amorphous In64Sn21Ge11B4 oxide / ML-r2SCAN+rVV10 (remark: a learned potential made the glass) / Young's modulus (Y) 107 GPa
a-Al₃₁.₇Si₁₀O₃₉.₆N₁₈.₆ / ML-r2SCAN+rVV10 (remark: a learned potential made the glass) / Young's modulus (Y) 175 GPa
a-Al₂₄.₂Si₁₄.₂O₅₅.₄N₆.₂ / ML-r2SCAN+rVV10 (remark: a learned potential made the glass) / Young's modulus (Y) 130 GPa
a-Te-Sn-Si (17 at.% Sn and 7 at.% Si, balance Te) / ML-r2SCAN+rVV10 (remark: a learned potential made the glass) / Young's modulus (Y) 21 GPa
amorphous hafnium silicon gallium oxide (Hf₀.₆₃Si₀.₂Ga₀.₁₇O₁.₉₁₅) / ML-r2SCAN+rVV10 (remark: a learned potential made the glass) / Young's modulus (Y) 123 GPa
amorphous silicon magnesium boron oxide (Si₀.₆₂Mg₀.₃₁B₀.₀₇O₁.₆₅₅) / ML-r2SCAN+rVV10 (remark: a learned potential made the glass) / Young's modulus (Y) 76 GPa
amorphous zirconium lutetium strontium oxide (Zr₀.₄₉Lu₀.₄Sr₀.₁₁O₁.₆₉) / ML-r2SCAN+rVV10 (remark: a learned potential made the glass) / Young's modulus (Y) 117 GPa
amorphous As17S77Te6 / ML-r2SCAN+rVV10 (remark: a learned potential made the glass) / Young's modulus (Y) 12 GPa
a-Si₀.₅₀₅C₀.₄₉₅:H (7 at.% H, 2.513 g/cm3) / ML-r2SCAN+rVV10 (remark: a learned potential made the glass) / Young's modulus (Y) 224 GPa
a-Ca-N-B-Ge (16 at.% N, 14 at.% B and 5 at.% Ge, balance Ca) / ML-r2SCAN meta-GGA (remark: a learned potential made the glass; the modulus is about 15% above a fully relaxed glass's) / Young's modulus (Y) 29 GPa
amorphous aluminum phosphorus oxide (Al₀.₅₄P₀.₄₆O₁.₉₆) / ML-r2SCAN+rVV10 (remark: a learned potential made the glass) / Young's modulus (Y) 78 GPa
amorphous germanium boron yttrium oxide (Ge₀.₄₁B₀.₃₂Y₀.₂₇O₁.₇₀₅) / ML-r2SCAN+rVV10 (remark: a learned potential made the glass) / Young's modulus (Y) 74 GPa